Estimates for ideal, clean interfaces

hexagonal titanium(10-11) on a tetragonal platinum manganese (001) substrate / ML-predicted r2SCAN+rVV10 / work of separation: 4.8 J m⁻²
cubic cobalt(110) on an orthorhombic Sr3GeO(100) substrate / ML-predicted r2SCAN+rVV10 (remark: this method failed a lab check: work of separation) / work of separation: 1.6 J m⁻²
cubic palladium(111) on a cubic MgAg(110) substrate / ML-predicted r2SCAN+rVV10 / work of separation: 3.3 J m⁻²
cubic YbPd(110) on a trigonal ThCu2P2(0001) substrate / ML-predicted r2SCAN+rVV10 (remark: this method failed a lab check: work of separation) / work of separation: 2.1 J m⁻²
orthorhombic BaAg2(011) on a tetragonal Ti3Ge(101) substrate / ML-predicted r2SCAN+rVV10 / work of separation: 1.7 J m⁻²
tungsten(110) in contact with platinum silicide (210) / ML-predicted r2SCAN+rVV10 (remark: this method has passed no lab check, and failed one on pairs that react) / work of separation: 3.8 J m⁻²
cubic tantalum carbide (100) on a cubic lanthanum phosphide (100) substrate / ML-predicted r2SCAN+rVV10 (remark: this method failed a lab check: work of separation) / work of separation: 1.1 J m⁻²
P63/mcm Hf5Al3N(10-10) on F-43m ThNiSn(110) / ML-predicted r2SCAN+rVV10 (remark: this method failed a lab check: work of separation) / work of separation: 2.9 J m⁻²
orthorhombic nickel monoboride (110) on a tetragonal Zr9S2(101) substrate / ML-predicted r2SCAN+rVV10 / work of separation: 4.5 J m⁻²
orthorhombic zinc chloride (100) on a tetragonal calcium chromate (100) substrate / ML-predicted r2SCAN+rVV10 / work of separation: 0.8 J m⁻²
tetragonal pentatungsten trisilicide (101) on a tetragonal magnesium bismuthate (101) substrate / ML-predicted r2SCAN+rVV10 (remark: this method failed a lab check: work of separation) / work of separation: 5.2 J m⁻²
tetragonal La2BiO2(101) on a trigonal dititanium oxide (01-11) substrate / ML-predicted r2SCAN+rVV10 / work of separation: 1.8 J m⁻²
trigonal dititanium oxide (01-11) on an orthorhombic potassium cuprate(III) (010) substrate / ML-predicted r2SCAN+rVV10 (remark: this method failed a lab check: work of separation) / work of separation: 4.6 J m⁻²
hexagonal Pd2Ge(10-10) on a trigonal calcium magnesium nitride (10-11) substrate / ML-predicted r2SCAN+rVV10 (remark: this method failed a lab check: work of separation) / work of separation: 1.7 J m⁻²
Pm-3m VTc(110) on Cmcm ScSi(001) / ML-predicted r2SCAN+rVV10 / work of separation: 3.6 J m⁻²
orthorhombic calcium chloride (010) on a monoclinic manganese phosphorus trisulfide (001) substrate / ML-predicted r2SCAN+rVV10 / work of separation: 0.2 J m⁻²